Surrogate-model predictions

alpha-CaF2, interstitial F next to interstitial Li by ML-HSE06 → charge-neutral pair binding energy 7.89 eV